crystal & symmetry & case & theory & remark & transition level ε(-/0) measured from the VBM [eV] \\
\hline
Mo3Al2Ba3O11 & P-1, no. 2 & Vac_{Al} & ML-r²SCAN with HSE06 band edges & further charges may be stable & 0.86 \\
ScBO3 & R-3c & Si on B's site & ML-r²SCAN with HSE06 band edges & further charges may be stable & 5.00 \\
InMg2PN4 & Pmn21, no. 31 & C_{N} & ML-r²SCAN with HSE06 band edges & further charges may be stable & 1.97 \\
BAs & P63mc & B vacancy & ML-r²SCAN with HSE06 band edges & further charges may be stable & 0.36 \\